Machine-learning estimates, not calculations

Task: estimate the estimated DFT (r2SCAN) result for helium diffusing interstitially in AlAs (space group F4̄3m) (zinc-blende, q=0).
Answer: migration barrier 0.86 eV

Q: What does ML-estimated DFT (r2SCAN) give for chlorine diffusing interstitially in La₂O₃ (space group P3̄m1) (hexagonal, q=+3)?
A: The migration barrier is 1.64 eV.

Task: estimate the surrogate hybrid DFT (HSE06) result for interstitial H next to interstitial N in CaF2 (space group Fm-3m).
Answer: binding energy for (Hᵢ-Nᵢ) (q = -2) formed from Hᵢ (q = -1) + Nᵢ (q = -1) (> 0 is attractive) -0.29 eV

Q: What does ML-estimated hybrid DFT (HSE06) give for the selenium–beryllium complex (SeGe–BeGe) in alpha-Ge?
A: The binding energy for EF at the CBM (> 0 is attractive) is 1.37 eV.

Q: What does ML-estimated hybrid DFT (HSE06) give for the copper–calcium complex (Cuᵢ–Ca_{Al}) in theta-Al₂O₃ (remark: shallow levels aren't counted)?
A: The (2+/+) CTL above the VBM is 0.86 eV.

Q: What does estimated DFT (r2SCAN) give for Cr migration by the interstitial mechanism in HfO2 (space group P21/c) (monoclinic, charge 0)?
A: The migration barrier is 2.5 eV.

Q: What does estimated hybrid DFT (HSE06) give for Ba migration by the interstitial mechanism in SiC (space group P63mc) (4H, charge +2)?
A: The migration barrier is 2.38 eV.

Q: What does ML-hybrid DFT (HSE06) give for Mg on Mo's site next to Nb on Mo's site in 2H-MoS2 (space group P63/mmc)?
A: The binding energy for (Mg_{Mo}-Nb_{Mo}) (q = -4) formed from Mg_{Mo} (q = -3) + Nb_{Mo} (q = -1) (> 0 is attractive) is -1.3 eV.

Task: estimate the estimated hybrid DFT (HSE06) result for the tellurium–potassium complex (TeO–KBe) in α-BeO.
Answer: binding energy for EF at the VBM (> 0 is attractive) 3.3 eV

Q: What does ML-predicted hybrid DFT (HSE06) give for molybdenum diffusing interstitially in TiO₂ (space group P4₂/mnm) (rutile, q=+4)?
A: The migration barrier is 1.59 eV.

Q: What does surrogate DFT (r2SCAN) give for V_{N}-mediated Te_{N} diffusion in AlN (space group P6₃mc) (wurtzite, q=0)?
A: The migration barrier is 5.02 eV.

Q: What does ML-estimated hybrid DFT (HSE06) give for the sulfur–phosphorus complex (SO–PSi) in α-quartz SiO₂?
A: The binding energy for neutral pair from neutral constituents (> 0 is attractive) is 0.74 eV.

Task: estimate the ML-hybrid DFT (HSE06) result for the iron–lanthanum complex (Feᵢ–La_{Hf}) in ordered Hf₀.₅Zr₀.₅O₂ (space group Pc) (ordered alloy phase) (remark: shallow levels aren't counted).
Answer: (3+/2+) CTL above the VBM 1.15 eV

Q: What does ML-estimated DFT (r2SCAN) give for sodium diffusing interstitially in MgO (space group Fm3̄m) (rock-salt, q=+1)?
A: The migration barrier is 1.17 eV.

Task: estimate the ML-predicted hybrid DFT (HSE06) result for Ca on Sn's site next to Mg on Sn's site in rutile SnO2 (space group P42/mnm) (remark: shallow levels aren't counted).
Answer: (0/-) CTL above the VBM 1.15 eV

Task: estimate the ML-hybrid DFT (HSE06) result for the fluorine–bromine complex (FN–BrN) in wurtzite GaN (remark: shallow levels aren't counted).
Answer: (4+/2+) CTL above the VBM 1.56 eV

Task: estimate the estimated hybrid DFT (HSE06) result for the phosphorus–potassium complex (PIn–KIn) in c-In₂O₃.
Answer: binding energy for (K_{In}-P_{In}) (q = +1) formed from K_{In} (q = -1) + P_{In} (q = +2) (> 0 is attractive) 1.74 eV

Q: What does ML-estimated hybrid DFT (HSE06) give for the rhenium–boron complex (ReTi–BSr) in antiferrodistortive SrTiO₃?
A: The binding energy for (B_{Sr}-Re_{Ti}) (q = 0) formed from B_{Sr} (q = 0) + Re_{Ti} (q = 0) (> 0 is attractive) is 0.5 eV.

Q: What does surrogate hybrid DFT (HSE06) give for the strontium–beryllium complex (SrGa–BeGa) in cubic GaAs (remark: shallow levels aren't counted)?
A: The (-/2-) CTL above the VBM is 0.51 eV.

Task: estimate the surrogate hybrid DFT (HSE06) result for the zinc–nitrogen complex (ZnGe–NO) in α-quartz GeO₂.
Answer: binding energy for (N_{O}-Zn_{Ge}) (q = +2) formed from N_{O} (q = +2) + Zn_{Ge} (q = 0) (> 0 is attractive) 3.51 eV

Task: estimate the ML-hybrid DFT (HSE06) result for interstitial Fe next to interstitial Mn in beta-Ga2O3 (space group C2/m).
Answer: binding energy for neutral pair from neutral constituents (> 0 is attractive) 0.3 eV

Q: What does surrogate hybrid DFT (HSE06) give for the tin–nitrogen complex (SnIn–NP) in zinc-blende InP (space group F4̄3m) (remark: shallow levels aren't counted)?
A: The (0/-) CTL above the VBM is 1.33 eV.

Task: estimate the ML-estimated hybrid DFT (HSE06) result for the rhenium–niobium complex (ReAl–NbAl) in rhombohedral perovskite LaAlO₃ (remark: shallow levels aren't counted).
Answer: (2+/+) CTL above the VBM 3.89 eV

Task: estimate the surrogate hybrid DFT (HSE06) result for P on Cu's site next to interstitial F in Cu2O (space group Pn-3m).
Answer: binding energy for (P_{Cu}-Fᵢ) (q = +1) formed from P_{Cu} (q = +2) + Fᵢ (q = -1) (> 0 is attractive) 1.55 eV